Estimated by a model fitted to DFT

4H-SiC, Te on the C site complexed with Te on the C site by ML-HSE06 hybrid DFT (remark: shallow levels aren't counted) → trap level E_t − E_v (2+/+) 2.31 eV